Estimates from a network trained on simulations (not simulated directly).

With an ML model of a dielectric-dependent hybrid + spin-orbit coupling, we obtain for LaScO3/Sr0.5Ca0.5ZrO3 on BaGeO3(001) (remark: this method failed a lab check) a valence band lineup (LaScO3 measured from Sr0.5Ca0.5ZrO3) of 0.6 eV.
With an ML model of a dielectric-dependent hybrid + spin-orbit coupling, we obtain for LaInO3/AgNbO3, strained to SrSnO3 (001) (remark: this method failed a lab check) a valence band lineup (LaInO3 measured from AgNbO3) of -0.7 eV.
Calculations on β-Ga2O3/β-(AlxGa1−x)2O3 (x = 0.125), strained to β-Al1.5In0.25Ga0.25O3 (001) with an ML model of a dielectric-dependent hybrid + spin-orbit coupling (remark: this method failed a lab check) yield a valence band lineup (β-Ga2O3 measured from β-Al0.25Ga1.75O3) of 0.0 eV.
Calculations on SrTiO3/LaxBi1−xAlO3 (x = 0.5), strained to KTaO3 (001) with an ML model of a dielectric-dependent hybrid + spin-orbit coupling (remark: this method failed a lab check) yield a valence band lineup (SrTiO3 measured from La0.5Bi0.5AlO3) of 0.1 eV.
With an ML model of a dielectric-dependent hybrid + spin-orbit coupling, we obtain for BaTiO3/LaLuO3 on PbZr0.5Hf0.5O3(001) (remark: this method failed a lab check) a valence band lineup (BaTiO3 measured from LaLuO3) of 0.1 eV.
Calculations on β-Al1.25In0.5Ga0.25O3/β-(AlxGa1−x)2O3 (x = 0.625), strained to β-Al1.25Ga0.75O3 (−201) with an ML model of a dielectric-dependent hybrid + spin-orbit coupling (remark: this method failed a lab check) yield a valence band lineup (β-Al1.25In0.5Ga0.25O3 measured from β-Al1.25Ga0.75O3) of 0.5 eV.
With an ML model of a dielectric-dependent hybrid + spin-orbit coupling, we obtain for β-Al1.5In0.25Ga0.25O3/β-Al1.25In0.25Ga0.5O3, strained to β-Al0.25In0.25Ga1.5O3 (−201) (remark: this method failed a lab check) a valence band lineup (β-Al1.5In0.25Ga0.25O3 measured from β-Al1.25In0.25Ga0.5O3) of -0.1 eV.
Calculations on BaxSr1−xZrO3 (x = 0.5)/SrZrO3, strained to PbSnO3 (001) with an ML model of a dielectric-dependent hybrid + spin-orbit coupling (remark: this method failed a lab check) yield a valence band lineup (Ba0.5Sr0.5ZrO3 measured from SrZrO3) of 0.0 eV.
Calculations on BaTiO3/BaxPb1−xTiO3 (x = 0.5), strained to KNbO3 (001) with an ML model of a dielectric-dependent hybrid + spin-orbit coupling (remark: this method failed a lab check) yield a valence band lineup (BaTiO3 measured from Ba0.5Pb0.5TiO3) of -0.6 eV.
With an ML model of a dielectric-dependent hybrid + spin-orbit coupling, we obtain for LaScO3/SrSnO3, strained to KNbO3 (001) (remark: this method failed a lab check) a valence band lineup (LaScO3 measured from SrSnO3) of 0.7 eV.
Calculations on β-AlxIn1−xGaO3 (x = 0.5)/β-AlInxGa1−xO3 (x = 0.5), strained to β-Al1.5In0.5O3 (−201) with an ML model of a dielectric-dependent hybrid + spin-orbit coupling (remark: this method failed a lab check) yield a valence band lineup (β-Al0.5In0.5GaO3 measured from β-AlIn0.5Ga0.5O3) of 0.2 eV.
Calculations on PbSnO3/LaGaxSc1−xO3 (x = 0.5), strained to LaScO3 (001) with an ML model of a dielectric-dependent hybrid + spin-orbit coupling (remark: this method failed a lab check) yield a valence band lineup (PbSnO3 measured from LaGa0.5Sc0.5O3) of 0.6 eV.
Calculations on La0.5Y0.5Al0.25Sc0.75O3/NaxAg1−xTaO3 (x = 0.5), strained to AgNbO3 (001) with an ML model of a dielectric-dependent hybrid + spin-orbit coupling (remark: this method failed a lab check) yield a valence band lineup (La0.5Y0.5Al0.25Sc0.75O3 measured from Na0.5Ag0.5TaO3) of -0.5 eV.
With an ML model of a dielectric-dependent hybrid + spin-orbit coupling, we obtain for BaxCa1−xTiO3 (x = 0.5)/NaSbO3, strained to LaScO3 (001) (remark: this method failed a lab check) a valence band lineup (Ba0.5Ca0.5TiO3 measured from NaSbO3) of 0.7 eV.
Calculations on La0.5Y0.5ScO3/LaScO3 on SrTiO3(001) with an ML model of a dielectric-dependent hybrid + spin-orbit coupling (remark: this method failed a lab check) yield a valence band lineup (La0.5Y0.5ScO3 measured from LaScO3) of 0.0 eV.
Calculations on LaInO3/LaYO3, strained to BaZrO3 (001) with an ML model of a dielectric-dependent hybrid + spin-orbit coupling (remark: this method failed a lab check) yield a valence band lineup (LaInO3 measured from LaYO3) of 0.2 eV.
With an ML model of a dielectric-dependent hybrid + spin-orbit coupling, we obtain for β-Ga2O3/β-AlIn0.25Ga0.75O3 on β-Al0.5Ga1.5O3(010) (remark: this method failed a lab check) a valence band lineup (β-Ga2O3 measured from β-AlIn0.25Ga0.75O3) of 0.1 eV.
Calculations on LaxY1−xGaO3 (x = 0.5)/AgNbO3, strained to PbSnO3 (001) with an ML model of a dielectric-dependent hybrid + spin-orbit coupling (remark: this method failed a lab check) yield a valence band lineup (La0.5Y0.5GaO3 measured from AgNbO3) of -0.9 eV.
With an ML model of a dielectric-dependent hybrid + spin-orbit coupling, we obtain for BaSn0.25Ti0.75O3/LaScO3 on BaSn0.25Ti0.75O3(001) (remark: this method failed a lab check) a valence band lineup (BaSn0.25Ti0.75O3 measured from LaScO3) of 0.0 eV.
With an ML model of a dielectric-dependent hybrid + spin-orbit coupling, we obtain for NaSbO3/SrZrxHf1−xO3 (x = 0.75), strained to SrTiO3 (001) (remark: this method failed a lab check) a valence band lineup (NaSbO3 measured from SrZr0.75Hf0.25O3) of -0.4 eV.
With an ML model of a dielectric-dependent hybrid + spin-orbit coupling, we obtain for β-(AlxGa1−x)2O3 (x = 0.375)/β-AlxIn1−xGaO3 (x = 0.75), strained to β-Al0.5Ga1.5O3 (001) (remark: this method failed a lab check) a valence band lineup (β-Al0.75Ga1.25O3 measured from β-Al0.75In0.25GaO3) of 0.0 eV.
Calculations on AgNbO3/BaxSr1−xTiO3 (x = 0.5), strained to KTa0.75Sb0.25O3 (001) with an ML model of a dielectric-dependent hybrid + spin-orbit coupling (remark: this method failed a lab check) yield a valence band lineup (AgNbO3 measured from Ba0.5Sr0.5TiO3) of 0.5 eV.
Calculations on KNbxSb1−xO3 (x = 0.5)/SrxCa1−xSnO3 (x = 0.5), strained to Sr0.5Pb0.5HfO3 (001) with an ML model of a dielectric-dependent hybrid + spin-orbit coupling (remark: this method failed a lab check) yield a valence band lineup (KNb0.5Sb0.5O3 measured from Sr0.5Ca0.5SnO3) of 0.4 eV.
Calculations on AgSbO3/Ba0.5Pb0.5Sn0.25Ti0.75O3, strained to PbTiO3 (001) with an ML model of a dielectric-dependent hybrid + spin-orbit coupling (remark: this method failed a lab check) yield a valence band lineup (AgSbO3 measured from Ba0.5Pb0.5Sn0.25Ti0.75O3) of -0.1 eV.